Formula, Symmetry, System, Functional, Remark, Result
Co6CaPt, Fm-3m, (110) surface, ML-r2SCAN, -, specific surface energy 1.5 J m⁻²
Li9Os3S4O8, I4/mmm, -, ML-PBEsol, -, modulus of elasticity in shear 49 GPa
4H-SiC/Ba0.7Zr0.3O1.3 interface, -, -, ML-r²SCAN with hybrid band edges, a learned potential made the glass; this method failed a lab check, electron barrier from 4H-SiC into Ba0.7Zr0.3O1.3 -0.1 eV
YOF, No. 14, F vacancy defect, ML-HSE06, further charges may be stable, (0/-1) thermodynamic transition level above the valence band edge 5.4 eV
calcium titanium arsenide Ca4TiAs4, No. 137, -, ML-r²SCAN+rVV10, without LO-TO splitting, ω_max(Γ) 345 cm-1
VSr6PO12, No. 12, -, ML-r2SCAN, -, formation energy from the elements -2.8 eV per atom
CsRhP, P4/nmm, (001) surface, ML-r2SCAN, -, electron work function 2.1 eV
niobium sulfide NbS3, No. 14, "P at the S position, in the growth that favours it most", ML-r²SCAN+rVV10 with HSE06 band edges, further charges may be stable, midgap formation energy 1.2 eV
Ca-Al-Sn-Ir compound CaAl5Sn5Ir5, No. 157, -, ML-r2SCAN, -, modulus of elasticity in shear 48 GPa
yttrium iridium silicide Y2IrSi8, No. 123, "neutral Y vacancy defect, Y-rich", ML-r2SCAN, -, formation enthalpy 3.3 eV
Th-Ni-Cu compound ThNi6Cu6, No. 71, -, ML-r2SCAN, -, plasma frequency 3.4 eV
"Al(110) [Fm-3m] on a Ba2SnO4(001) [I4/mmm] substrate, coincidence cell 2", -, -, ML-r²SCAN+rVV10 with HSE06 band edges, this method failed a lab check, ΦBn 0.5 eV